Within ML-DFT-r2SCAN, KRaBiO4 (I4mm) is found to have a vibrational part of the static dielectric constant of 13.3.
MgZrTeSe2 (P-1) was studied in ML-DFT-r2SCAN, where its vibrational part of the static dielectric constant equals 16.2.
ordered Hf0.5Zr0.5O2 (P2_1/c) was studied in ML-DFT-r2SCAN, where its vibrational part of the static dielectric constant equals 26.8.
Within ML-r2SCAN and r2SCAN+rVV10, ZnGa2SiAs4 (P-1) is found to have a vibrational part of the static dielectric constant of 1.82.
ordered Ba0.5Sr0.5LiBeP3 (Pnma) was studied in ML-r2SCAN and r2SCAN+rVV10, where its vibrational part of the static dielectric constant equals 5.4.
Within ML-DFT-r2SCAN, CsCO2N5 (C2/c) is found to have a vibrational part of the static dielectric constant of 2.11.
Within ML-r2SCAN and HSE06, Ag2MnGeS4 (I-4) is found to have a vibrational part of the static dielectric constant of 2.53.
Within ML-r2SCAN+U and HSE06, SrMn(PO4)2 (C2/m) is found to have a vibrational part of the static dielectric constant of 8.2.